{"compound": "orthorhombic YRh2In", "space_group": "Immm, #71", "method": "ML-r2SCAN", "remark": "probably metallic, and in good metals electrons carry most of the heat", "glass limit of κ_lat [W/m·K]": 0.756}
{"compound": "monoclinic YGeSbS4", "space_group": "C2/m, #12", "method": "ML-r2SCAN+rVV10", "glass limit of κ_lat [W/m·K]": 0.510}
{"compound": "monoclinic Co2PdTa4Te12", "space_group": "P2/m, #10", "method": "ML-r2SCAN+rVV10", "remark": "probably metallic, and in good metals electrons carry most of the heat", "glass limit of κ_lat [W/m·K]": 0.363}
{"compound": "orthorhombic Li3SbTe4", "space_group": "Pmn21, #31", "method": "ML-r2SCAN+rVV10", "glass limit of κ_lat [W/m·K]": 0.295}
{"compound": "orthorhombic Ca2CoGa2", "space_group": "Immm, #71", "method": "ML-r2SCAN", "remark": "probably metallic, and in good metals electrons carry most of the heat", "glass limit of κ_lat [W/m·K]": 0.700}
{"compound": "monoclinic Sc2Hf3MgN6", "space_group": "C2/m, #12", "method": "ML-r2SCAN", "remark": "probably metallic, and in good metals electrons carry most of the heat", "glass limit of κ_lat [W/m·K]": 1.79}
{"compound": "tetragonal NiAl4Co", "space_group": "I41/amd, #141", "method": "ML-r2SCAN", "remark": "probably metallic, and in good metals electrons carry most of the heat", "glass limit of κ_lat [W/m·K]": 1.41}
{"compound": "tetragonal NiZn2InGa", "space_group": "P4/mmm, #123", "method": "ML-r2SCAN", "remark": "probably metallic, and in good metals electrons carry most of the heat", "glass limit of κ_lat [W/m·K]": 0.792}